Crystal; Space group; Theory; B_0 [GPa]
Ba2Tb8Ge2Bi7; R3m, rhombohedral; ML-r²SCAN+rVV10; 52